At the ML-r²SCAN level, the neutral Ir vacancy (V_Ir) in cubic TiCoIrGa in F-43m (Ir-rich conditions) shows a defect formation enthalpy ΔHf of 2.07 eV.
At the ML-HSE level, the neutral O vacancy (V_O) in monoclinic CaCo2GeO6 in C2/m (O-rich conditions) shows a defect formation enthalpy ΔHf of 3.89 eV.
According to ML-r2SCAN+rVV10, the neutral Te vacancy (V_Te) in cubic YTe in Fm-3m (Te-rich conditions) has a defect formation enthalpy ΔHf of 3.64 eV.
According to ML-r²SCAN, the neutral Ti vacancy (V_Ti) in monoclinic Ca4Ti2Ta3N9 in P2/m (Ti-rich conditions) has a defect formation enthalpy ΔHf of 3.66 eV.